In place of calculations or measurements, all entries below give a machine-learned model's estimate of what the named method would yield. Some random noise has been added.

With the ML-estimated DFT-r2SCAN functional, the dopant segregation energy for the lithium interstitial at the boundary between Ge(111) and a film of TaSi2 (CrSi2 type) (remark: an idealized interface) works out to -0.4 eV.
The ML-estimated DFT-r2SCAN value of the bulk-to-interface segregation energy for a substitutional bismuth atom placed at the W-on-Si(110) interface (remark: an idealized interface) is -1.2 eV.
Note that the ML-estimated DFT-r2SCAN interfacial segregation energy (energy at the preferred interface site, taking the semiconductor interior as zero) for sodium at an interstitial site sitting between the Li film and the Ge(001) surface (remark: an idealized interface) is about 0.0 eV.
Note on the nitrogen-on-Si substitution at an interface site in the HfRu (relaxed from COD 1538250)/Si(001) stack (remark: an idealized interface): bulk-to-interface transfer energy (dopant energy at the best interface site minus that in the semiconductor) with ML-estimated DFT-r2SCAN is about -1.8 eV.
Our ML-estimated DFT-r2SCAN estimate of the segregation energy (minimum dopant energy over interface sites minus its energy within the semiconductor) for the hafnium interstitial in the interfacial region of PtTe2/Si(110) (remark: an idealized interface) is -3.13 eV.
ML-estimated DFT-r2SCAN predicts the segregation energy (best interface site versus semiconductor bulk, negative values favour pile-up) for the tungsten interstitial at the interface of a-HfSiO4 on Si(001) (remark: an idealized interface; a learned potential made the glass) to be 0.1 eV.
We consider the boron-on-Si substitution at an interface site in the VGe2/SiGe(001) stack (remark: an idealized interface), for which the ML-estimated DFT-r2SCAN energy of segregation (dopant at the optimal interface site minus dopant in the semiconductor) is about 0.3 eV.
ML-estimated DFT-r2SCAN predicts the solute segregation energy (energy with the dopant at its preferred interface site less that with it in the semiconductor) for oxygen at an interstitial site at the SrSi/Ge(001) interface (remark: an idealized interface) to be -2.52 eV.
Modelling carbon at a site normally held by Ge at the Ge(111) face beneath a layer of ZrGe2 (C49) (remark: an idealized interface) with ML-estimated DFT-r2SCAN, one finds that the interfacial dopant segregation energy is about -0.6 eV.
The ML-estimated DFT-r2SCAN interfacial segregation energy (energy at the preferred interface site, taking the semiconductor interior as zero) for an interstitial hydrogen atom at the interface of Sr5Si3 on SiGe(001) (remark: an idealized interface) is -1.52 eV.
With the ML-estimated DFT-r2SCAN functional, the segregation energy (best interface site versus semiconductor bulk, negative values favour pile-up) for a single antimony atom replacing Si in the interfacial region of TiC/Si(111) (remark: an idealized interface) works out to -1.0 eV.
Q: What is the ML-estimated DFT-r2SCAN interfacial segregation energy (energy at the preferred interface site, taking the semiconductor interior as zero) for the Pt_i defect at the boundary between Ge(001) and a film of a-HfO2 (remark: an idealized interface; a learned potential made the glass)? A: -0.9 eV.
Property: segregation energy (final minus initial energy as the dopant leaves the semiconductor interior for the best interface site); system: zinc on a host lattice site sitting between the Zr (hcp) film and the Si(111) surface (remark: an idealized interface); ML-estimated DFT-r2SCAN value: about -1.87 eV.
The ML-estimated DFT-r2SCAN value of the interfacial dopant segregation energy for an extra vanadium atom between lattice sites at the Eu/Si(001) interface (remark: an idealized interface) is about -2.7 eV.
ML-estimated DFT-r2SCAN | the PtIn2/Ge(001) heterointerface hosting a single silver interstitial (remark: an idealized interface) | dopant segregation energy (positive if the dopant prefers the semiconductor interior to every interface site) | -1.7 eV
With exchange and correlation described by ML-estimated DFT-r2SCAN, the energy of segregation (dopant at the optimal interface site minus dopant in the semiconductor) for the Mg_Si substitutional defect at the interface between a-Ho2Si2O7 and Si(001) (remark: an idealized interface; a learned potential made the glass) is about -1.4 eV.
Property: segregation energy (best interface site versus semiconductor bulk, negative values favour pile-up); system: one sulfur atom in place of a host Si atom at the buried interface of ErZn12-covered SiGe(110) (remark: an idealized interface); ML-estimated DFT-r2SCAN value: -3.0 eV.
What does ML-estimated DFT-r2SCAN give for the segregation energy (minimum dopant energy over interface sites minus its energy within the semiconductor) of a single magnesium atom replacing Ge at the interface of Ge(110) with an overlayer of Fe (bcc) (remark: an idealized interface)? -1.6 eV.
